Task: estimate the ML-r²SCAN+rVV10 result for a neutral selenium vacancy in trigonal AgSb₄Se₇ [P3̄m1, No. 164] (Se-rich limit).
Answer: formation energy E_f 0.9 eV

Q: What does ML-DFT-r2SCAN give for a neutral copper vacancy in hexagonal Bi₃CuHf₅ [P6₃/mcm, No. 193] (Cu-rich limit)?
A: The formation energy E_f is 0.6 eV.

Task: estimate the ML-r²SCAN+U result for a neutral oxygen vacancy in monoclinic B₄MnO₇ [P2₁/m, No. 11] (O-rich limit).
Answer: formation energy E_f 6.4 eV

Q: What does ML-DFT-r2SCAN give for a neutral oxygen vacancy in cubic Bi₂Gd₂O₇ [Fd3̄m, No. 227] (O-rich limit)?
A: The formation energy E_f is 0.7 eV.